Within ML-r²SCAN, Ca2Ir3PdSi4 in No. 115 is found to have a ħω_p of 4.03 eV.
Zn0.3125Cd0.6875Se/InP on InP(001) was studied in ML-HSE06 with spin–orbit coupling (remark: this method failed a lab check), where its CBM of InP relative to Zn0.3125Cd0.6875Se equals 0.16 eV.
Zn16PdSn7O32 in C2/m was studied in ML-DD-r2SCANH with spin-orbit coupling, where its estimated bandgap energy equals 3.69 eV.
Within ML-HSE06 with spin–orbit coupling, GaAs0.625Sb0.375/InP on InP(001) (remark: this method failed a lab check) is found to have a CBM of InP relative to GaAs0.625Sb0.375 of -0.04 eV.
Within ML-r²SCAN, the La6CTe5(100) surface in No. 12 is found to have a γ_surf of 0.48 J m-2.
Within ML-r2SCAN+rVV10, amorphous Hf86Pb14 oxide (remark: a learned potential made the glass) is found to have a density of 9.30 g cm⁻³.
Within ML-r²SCAN, a-Hf0.68Zr0.22Ba0.1O1.9 (remark: a learned potential made the glass) is found to have a static dielectric constant of 19.0.
Within ML-r2SCAN+rVV10, the Cd2SnSe4(111) surface in No. 62 (from the bulk band edges) is found to have an ionization potential (IP) of 5.96 eV.